Machine-learning estimates, not calculations

Formula  Method  Remark  Reversible work per unit area to separate the interface into two free surfaces [J m-2]
Pt3Sn(111)/Ta-terminated Ta2N(10−11) stack  ML-r2SCAN+rVV10  this method has passed no lab check, and failed one on pairs that react  4.7